These calculated values have been blurred a little, so none is exact

approximate HSE06 gives substitutional N on the O site neighboring substitutional Mg on the Hf site in ferroelectric orthorhombic hafnium(IV) oxide an Eb (positive if bound) for EF at midgap of -0.61 eV.

approximate HSE06 gives a Si interstitial neighboring a substitutional Se impurity in elemental silicon (remark: Se_Si–Si_i(0) has rearranged away from the named sites) an Eb (positive if bound) for EF at the CBM of 2.95 eV.